1. Ta(110) deposited on IrSi(010): ML-r2SCAN+rVV10 (remark: this method failed a lab check) reversible work per unit area to separate the interface into two free surfaces 4.89 J/m^2
2. LiSmS2 (space group R-3m): ML-r²SCAN shear modulus 27.7 GPa
3. NbC–ZnO(000-1) interface: ML-r2SCAN with HSE06 band edges (remark: this method failed a lab check) φBn 0.08 eV
4. non-crystalline 48.7Al2O3·28.3Ta2O5·23SrO: ML-r²SCAN (remark: a learned potential made the glass) static dielectric constant ε0 11.8
5. In0.1875Al0.4375Ga0.375As0.8125P0.1875/InAlAs (In content 50%) heterojunction, coherently strained to (001)-oriented GaAs: ML-HSE06 with spin–orbit coupling (remark: this method failed a lab check) band offset VBM(first layer) − VBM(second layer) -0.15 eV
6. NiCu6Zn12 (space group R-3), (0001) face: ML-r²SCAN E_vac − EF 4.64 eV
7. LiRhO2(10-14) [R-3m] with a NbSi2(0001) [P6_222] overlayer: ML-r2SCAN+rVV10 (remark: this method failed a lab check) work per unit area to separate the interface into two free surfaces 3.16 J/m^2
8. crystalline LuN/a-ZrO2 interface: ML-r²SCAN (remark: a learned potential made the glass; this method failed a lab check) effective work function of the metal on the dielectric 3.81 eV